Surrogate-model predictions for real and hypothetical materials:

ML-HSE06 hybrid DFT run on CaMgGe2N4 (space group Cmm2) finished: predicted energy band gap = 3.49 eV
ML-HSE06 hybrid DFT run on Ag2Al2TeS3 (space group C2) finished: predicted energy band gap = 2.63 eV
ML-HSE06 hybrid DFT run on OAsF (space group P21/m) finished: predicted energy band gap = 5.16 eV
ML-HSE06 hybrid DFT run on Rb3Ca2PaS6 (space group C2/m) finished: predicted energy band gap = 3.44 eV
ML-HSE06 hybrid DFT run on ZnNiP2O7 (space group P21/c) finished: predicted energy band gap = 5.55 eV
ML-HSE06 hybrid DFT run on NaTa3O8 (space group P-3) finished: predicted energy band gap = 4.89 eV
ML-GW (G₀W₀@HSE06) run on HfTaSb (space group I4/mmm) finished: predicted energy band gap = 0.18 eV
ML-HSE06 hybrid DFT run on Rb3AcO3 (space group Imma) finished: predicted energy band gap = 2.14 eV